Surrogate-model predictions (not simulated directly):

Calculations on a V3Sn/ZnO (0001) Schottky contact with ML-r2SCAN with HSE06 band edges (remark: this method failed a lab check) yield a φBn of -0.72 eV.

With ML-DFT-PBEsol, we obtain for K4Cu3O6 (100) in C2/m a surface formation energy of 0.20 J/m^2.

Calculations on Al3BN4 (001) in Cm (from the bulk band edges) with ML-DFT-r2SCAN yield an IP of 6.04 eV.

With ML-r2SCAN+rVV10, we obtain for Rb2NaIrF6 in P-3m1 an electron effective mass of 4.7 m_0.

With ML-DFT-r2SCAN, we obtain for MnCo3B2 in Cmmm a predicted energy band gap of 0.00 eV.

Calculations on SrNi2Al5 in Immm with ML-DFT-r2SCAN yield a bulk modulus of 82 GPa.

With an ML model of a dielectric-dependent hybrid + spin-orbit coupling, we obtain for the interface of SrSnO3 with LaIn0.5Lu0.5O3 (substrate: La0.5Bi0.5InO3(001)) (remark: this method failed a lab check) a barrier height for electrons going from SrSnO3 to LaIn0.5Lu0.5O3 of 2.74 eV.

Calculations on BaCaCrF7 in P2/c with ML-DFT-HSE06 yield a high-frequency dielectric constant of 2.32.

With ML-r2SCAN+rVV10 with HSE06 band edges, we obtain for hexagonal Si3N4 (10-10) with a SrO (100) overlayer a barrier height for holes going from SrO to Si3N4 of -1.19 eV.

With ML-DFT-HSE06, we obtain for S at the F position (S_F) in ZnTaO3F in P-1 (remark: further charges may be stable) a charge-state transition level (-/0) referenced to the VBM of 2.78 eV.

With ML-DFT-r2SCAN, we obtain for Zr15Zn2Ag13Au4 (001) in P4/nmm a surface formation energy of 1.16 J/m^2.

With ML-r2SCAN+rVV10, we obtain for Cs2BeSe2 in Cmmm a hole effective mass of 1.36 m_0.

With ML-r2SCAN with HSE06 band edges, we obtain for an O self-interstitial (O_i) in Mg3Cd3SnO8 in P-1 (remark: further charges may be stable) a charge-state transition level (-/0) referenced to the VBM of 2.57 eV.

With ML-HSE06 + spin-orbit coupling, we obtain for the interface of In0.125Ga0.875Sb with CdS0.375Se0.0625Te0.5625 (substrate: InAs(110)) (remark: this method failed a lab check) a barrier height for holes going from In0.125Ga0.875Sb to CdS0.375Se0.0625Te0.5625 of 1.04 eV.

Calculations on the single-layer WSi2N4/Cr (110) interface with ML-r2SCAN+rVV10 with HSE06 band edges (remark: this method failed a lab check) yield a φBn of 0.43 eV.

Calculations on Pt at the Sn position (Pt_Sn) in Os2HfSn in Fm-3m with ML-DFT-HSE06 (remark: further charges may be stable) yield a charge-state transition level (-/0) referenced to the VBM of 0.18 eV.

Calculations on YMoB4 (010) in Pbam with an ML model of the study of adsorption in HSE06+D4 (starting from r2SCAN's structures) yield an adsorption energy ΔE_O calculated with HSE06+D4 of -2.11 eV.

With ML-DFT-HSE06, we obtain for the (10-10) surface of SrInGe4N7 in P63mc (from the bulk band edges) an IP of 5.89 eV.

Calculations on Ba3SiGe2Bi3Pb6O18 in P-1 with ML-DFT-r2SCAN (remark: without LO-TO splitting) yield a highest-frequency Γ mode without LO–TO splitting of 872 cm⁻¹.

Calculations on the InSb (110)/TiO2 (100) [P4_2/mnm] interface, coincidence cell 3 with ML-r2SCAN+rVV10 (remark: this method failed a lab check) yield an ideal work of separation of 0.36 J/m^2.

Calculations on NiC8H12S4 (1-10) in P-1 with ML-r2SCAN+rVV10 yield an IP of 4.41 eV.

With ML-r2SCAN+rVV10, we obtain for non-crystalline Zr/Ge-doped CaO (11 cation % Zr and 7 cation % Ge) (remark: a learned potential made the glass) an energy of formation from the elements of -3.06 eV/atom.

With ML-DFT-HSE06, we obtain for Zr3Si2Ni3Sb in Pmmn a predicted energy band gap of 0.00 eV.

With ML-HSE06+D3, we obtain for LiAlAs2S6 in P-31c a formation energy from the elements of -0.60 eV/atom.

Calculations on CoOs on amorphous HfO2, with 2 O/nm² at the interface with ML-DFT-r2SCAN (remark: a learned potential made the glass; this method failed a lab check) yield an EWF of 4.69 eV.

With ML-r2SCAN+rVV10, we obtain for non-crystalline silver-germanium-sulfur (6 at.% Ag, 49 at.% Ge and 45 at.% S) (remark: a learned potential made the glass) a mass per unit volume of 4.09 g/cm3.

With ML-r2SCAN with hybrid band edges, we obtain for the amorphous Si0.7Er0.3O1.85–single-layer WSe2 interface (remark: a learned potential made the glass; this method failed a lab check; 4f levels left out) an electron tunneling barrier of 1.96 eV.

With ML-HSE06 + spin-orbit coupling, we obtain for the interface of MgS0.125Se0.875 with Al0.25Ga0.75Sb (substrate: CdS0.75Te0.25(110)) (remark: this method failed a lab check) a barrier height for electrons going from MgS0.125Se0.875 to Al0.25Ga0.75Sb of 0.07 eV.

Calculations on Se5H6AgBrI2O4 in P-1 with ML-r2SCAN+rVV10 yield a hole effective mass of 2.03 m_0.

Calculations on non-crystalline Ta/La-doped Al2O3 (12 cation % Ta and 11 cation % La) with ML-r2SCAN with HSE06's shift (remark: a learned potential made the glass; this method failed a lab check) yield a predicted Tauc gap of 5.44 eV.

With ML-DFT-r2SCAN, we obtain for YHo2P3C3S3 in P2_1 a hole effective mass of 0.73 m_0.

Calculations on PdZrTi2S6 (0001) in P312 with ML-DFT-r2SCAN yield a workfunction of 5.01 eV.